Values estimated by a neural network for materials that may not exist

film of Ni (001) on Ta2O5 (111) | ML-r²SCAN+rVV10 with HSE06 band edges | φ_Bn 1.11 eV
film of Ba (110) on β-silicon nitride-structured Si3N4 (10−10) | ML-r²SCAN+rVV10 with HSE06 band edges | φ_Bn 3.09 eV
film of Ni (001) on ZnAl2O4 (001) | ML-r²SCAN+rVV10 with HSE06 band edges | φ_Bn 2.57 eV
film of Cr (110) on SrO-terminated SrTiO3 (001) | ML-r²SCAN+rVV10 with HSE06 band edges | φ_Bn 0.27 eV
film of Pt (001) on LaGaO3 (120) | ML-r²SCAN+rVV10 with HSE06 band edges | φ_Bn 3.07 eV
film of Co (0001) on LiTaO3 (10−10) | ML-r²SCAN+rVV10 with HSE06 band edges | φ_Bn 1.44 eV
film of Cu (001) on LaScO3 (001) | ML-r²SCAN+rVV10 with HSE06 band edges | φ_Bn 2.35 eV
film of Pt (111) on Ti-terminated CaTiO3 (010) | ML-r²SCAN+rVV10 with HSE06 band edges | φ_Bn 1.11 eV
film of Cu3Au (111) on baddeleyite-structured HfO2 (−111) | ML-r²SCAN+rVV10 with HSE06 band edges | φ_Bn 2.10 eV
film of Au (001) on Ta3N5 (011) | ML-r²SCAN+rVV10 with HSE06 band edges | φ_Bn 0.29 eV
film of Cu (111) on PbF2 (110) | ML-r²SCAN+rVV10 with HSE06 band edges | φ_Bn 2.46 eV
TiN(001) on Nb2O5(110) (B-type pentoxide structure) | ML-r²SCAN+rVV10 with HSE06 band edges | φ_Bn 0.55 eV